ML-r2SCAN with HSE06 band edges gives AgZn deposited on AlGaAs$_2$(110) (remark: this method failed a lab check) an electron barrier height of 1.10 eV.
ML-DFT-r2SCAN predicts that N$_{31}$Nb$_{29}$ (space group P-1, No. 2) has a modulus of rigidity (G) of 176 GPa.